ZnMg4Te5 (P4_2nm), V_Zn, in the growth that favours it most; ML-r²SCAN+rVV10 with HSE06 band edges (remark: further charges may be stable); E_form (EF at midgap) 1.1 eV